Estimates from a network trained on simulations for known or invented materials (not first-principles results).

Y3Ge2PtRh4 [P-6m2]; ML-DFT (r2SCAN); wavelength of the reflectance dip: 549 nm
monoclinic Mg₄Ni₂La₃ [C2/m, No. 12]; ML-DFT (r2SCAN); wavelength of the reflectance dip: 497 nm